## Eu3Sn6SeS8 (space group Pmc21, No. 26)
ML-r²SCAN+rVV10 results
E_f: -1.12 eV/atom